Within ML-DFT-r2SCAN, tetragonal Ca2Pt2GeSi (space group P4mm) is found to have a Poisson's ratio ν of 0.303.